These calculated values have been blurred a little, so none is exact.

Using approximate DFT-HSE06, we find that the transition level above valence band (+1/0) for Al on Ga's site next to As on N's site in wurtzite GaN (P63mc) is -0.47 eV.
The approximate DFT-r2SCAN number for the transition level above valence band (+2/+1) of a complex of vanadium on the Si site and a F interstitial in 4H-SiC is about 0.9 eV.
The transition level above valence band (-2/-4) for the (O_N + Si_N) complex in β-Si₃N₄ (P6₃/m, hexagonal) (remark: some electrons of O_N–Si_N(-4) may be the host's own; O_N–Si_N(-4) may not be converged), according to approximate DFT-HSE06, is 5.45 eV.
The transition level above valence band (+1/-1) obtained with approximate DFT-HSE06 for the (C_Si + Hᵢ) complex in β-Si₃N₄ is 2.84 eV.
For La on Hf's site next to Sr on Hf's site in monoclinic HfO2 (P21/c) (remark: the host may rearrange around La_Hf–Sr_Hf(-1)), the transition level above valence band (-1/-3) expected from approximate DFT-HSE06 is 1.7 eV.
The approximate DFT-HSE06 functional places the transition level above valence band (+2/0) for the (Sn_Ga + Te_As) complex in zincblende GaAs (F4̄3m, cubic) at 2.0 eV.
In approximate DFT-r2SCAN, the transition level above valence band (+1/-2) associated with Sn on Ga's site next to a vacancy of Ga in InGaZnO4 (P2/m, an ordered alloy) (remark: the host may rearrange around Sn_Ga–v_Ga(+1)) is 0.25 eV.
Next is O on C's site next to a vacancy of C in C (Fd-3m), where approximate DFT-HSE06 puts the transition level above valence band (+1/0) at about 2.1 eV.
For the transition level above valence band (+1/0) of the (B_N + C_N) complex in h-BN, approximate DFT-HSE06 yields 1.72 eV.
